# Approximate values from a learned model for possibly hypothetical materials (not simulated directly)

## amorphous Y15.5P13.5Al10.7O34.3N25.9
ML-DFT (r2SCAN) results
remark: a learned potential made the glass
ε(0): 12.9

## HgIn2S8SnZn2 (space group C2), neutral S vacancy, S-rich conditions
ML-r2SCAN+rVV10 results
E_form: 1.58 eV

## CsCaGaF6 (space group Imma)
ML-DFT (r2SCAN) results
hole effective mass mh*: 8.3 m₀

## Mg2Zr2CuAgGa2 (space group P-4m2)
ML-DFT (r2SCAN) results
heat of formation: -0.31 eV atom⁻¹

## Be2SeTe (space group P-4m2), (112) face
ML-r2SCAN+rVV10 results
ionization energy: 5.81 eV

## amorphous La45Hf3.9O2.6N48.5
ML-r2SCAN+rVV10 results
remark: a learned potential made the glass
Young's modulus E: 62 GPa

## FeLaMoO6Sr (space group P-42c)
ML-r2SCAN+U results
B0: 172 GPa

## amorphous Si26.7Mg9.9O63.4
ML-DFT (r2SCAN) results
remark: a learned potential made the glass
ΔE_form: -2.91 eV atom⁻¹